Estimates, from a fitted model

Columns: ML-estimated heat of formation [eV/atom]; ML-estimated modulus of rigidity [gigapascals]; ML-estimated hardness [GPa]; ML-estimated thermal conductivity [W m⁻¹ K⁻¹]; ML-estimated melting temperature [K]
Yb₂H₂C | -0.59, 33.2, 4.38, 4.49, 1300
K3AlN2 [Ia-3] | -0.48, 18.6, 2.60, 2.44, 1000
ZnGa [Cmcm] | -0.05, 26.7, 1.59, 77, 430
RuGe₂ | -0.27, 92, 7.3, 6.1, 1500
FePbO3 [R3c] | -1.42, 52, 5.5, 4.44, 1300
YbTm₂As₂P | -1.54, 46.8, 5.1, 2.26, 2100
Pt₂TiSn | -0.77, 35.8, 3.64, 7.6, 1800
GaCo₂Ni | -0.22, 64, 2.87, 60, 1400